Estimates, from a fitted model

For each compound: ML-estimated bulk modulus [gigapascals]; ML-estimated fusion temperature [K]; ML-estimated atomic volume [Å³]
Pd3Mo is 210, 1700, 14.58
Na2Zn2O2.99Sb0.01 (No. 14) is 76, 1300, 13.05
LaHO2 is 78, 1500, 13.00
MgSc2Te4 is 44, 1500, 30.0
Er2Pb2O7 is 170, 1800, 13.42
SbGe is 41, 720, 26.3
Nd0.98Pr0.02CoO2.985 is 170, 2100, 10.76
SnMo0.94W0.06O4 is 190, 1600, 11.73